{"formula": "AlAs1−xPx (x = 0.6875)/AlAs1−xPx (x = 0.75) interface grown on AlAs0.25P0.75(110)", "xc": "ML-HSE06 with spin–orbit coupling", "remark": "this method failed a lab check", "electron barrier from the first layer into the second [eV]": -0.01}
{"formula": "orthorhombic ordered MgTe0.25Se0.75", "sg": "Pmn2_1", "xc": "ML-DFT (r2SCAN)", "electronic permittivity by r2SCAN": 4.44}
{"formula": "orthorhombic In2Ta(110) surface", "sg": "Cmmm", "xc": "ML-r2SCAN+rVV10", "surface energy [J/m2]": 1.20}
{"formula": "Cu2CdSiSeS3", "sg": "Cm", "case": "S vacancy, in the growth that favours it most", "xc": "ML-r2SCAN with HSE06 band edges", "remark": "further charges may be stable", "formation energy with Fermi level in mid gap [eV]": 1.77}